Surrogate-model predictions

surrogate DFT-HSE06 predicts that the complex formed by the P vacancy and Cu in an interstitial position (V_P–Cu_i) in gallium(III) phosphide (remark: shallow levels aren't counted) has a transition level below conduction band (0/-1) of 0.54 eV. ML-predicted DFT-HSE06 gives Mg on Zr's site next to Y on Zr's site in monoclinic ZrO2 [P21/c] (remark: shallow levels aren't counted) a transition level below conduction band (-1/-3) of 3.51 eV. ML-DFT-HSE06 gives the complex formed by a N-on-O substitution and K in an interstitial position (N_O–K_i) in monoclinic hafnium dioxide [P21/c] (remark: shallow levels aren't counted) a transition level below conduction band (+6/+5) of 5.26 eV. surrogate DFT-HSE06 predicts that the complex formed by N in an interstitial position and O in an interstitial position (N_i–O_i) in cubic diamond (carbon) (remark: shallow levels aren't counted) has a transition level below conduction band (+1/0) of 3.47 eV. ML-estimated DFT-HSE06 gives the complex formed by an As-on-W substitution and a Ga-on-W substitution (As_W–Ga_W) in 2H-tungsten disulphide (remark: shallow levels aren't counted) a transition level below conduction band (-2/-3) of 0.46 eV. ML-estimated DFT-HSE06 gives the complex formed by a La-on-Mo substitution and the S vacancy (La_Mo–V_S) in 2H-molybdenum(IV) sulfide [P63/mmc] (remark: shallow levels aren't counted) a transition level below conduction band (0/-1) of 0.84 eV. ML-estimated DFT-HSE06 predicts that the complex formed by a Be-on-Hf substitution and a N-on-O substitution (Be_Hf–N_O) in ordered Hf0.5Zr0.5O2 [Pc] (compositionally ordered alloy) (remark: shallow levels aren't counted) has a transition level below conduction band (-1/-3) of 2.87 eV. ML-predicted DFT-HSE06 gives the complex formed by a F-on-O substitution and a Zn-on-Si substitution (F_O–Zn_Si) in sinoite (disilicon dinitride oxide) (remark: shallow levels aren't counted) a transition level below conduction band (-1/-3) of 0.86 eV. estimated DFT-HSE06 gives the complex formed by a Be-on-In substitution and N in an interstitial position (Be_In–N_i) in indium gallium zinc oxide [P2/m] (compositionally ordered alloy) (remark: shallow levels aren't counted) a transition level below conduction band (+2/+1) of 2.15 eV. estimated DFT-HSE06 gives the complex formed by a Be-on-Si substitution and a C-on-O substitution (Be_Si–C_O) in alpha-quartz silicon dioxide [P3221] (remark: shallow levels aren't counted) a transition level below conduction band (+1/0) of 4.68 eV. ML-estimated DFT-HSE06 gives the complex formed by a Cl-on-N substitution and an I-on-N substitution (Cl_N–I_N) in gallium(III) nitride (remark: shallow levels aren't counted) a transition level below conduction band (+2/0) of 0.19 eV. ML-DFT-HSE06 predicts that the complex formed by Fe in an interstitial position and H in an interstitial position (Fe_i–H_i) in gallium(III) arsenide (remark: shallow levels aren't counted) has a transition level below conduction band (+2/+1) of 1.19 eV. surrogate DFT-HSE06 predicts that the complex formed by a Be-on-Al substitution and a Cd-on-Al substitution (Be_Al–Cd_Al) in aluminium arsenide (remark: shallow levels aren't counted) has a transition level below conduction band (-1/-2) of 1.84 eV. estimated DFT-HSE06 predicts that interstitial C next to interstitial Fe in 4H-SiC [P63mc] (remark: shallow levels aren't counted) has a transition level below conduction band (+2/+1) of 2.26 eV. ML-predicted DFT-HSE06 gives the complex formed by a Fe-on-Al substitution and the N vacancy (Fe_Al–V_N) in aluminium nitride (remark: shallow levels aren't counted) a transition level below conduction band (+2/+1) of 4.44 eV. ML-estimated DFT-HSE06 gives the complex formed by K substituting for Zn and Ag substituting for Zn in wurtzite ZnO [P63mc] (remark: shallow levels aren't counted) a transition level below conduction band (-1/-2) of 0.77 eV.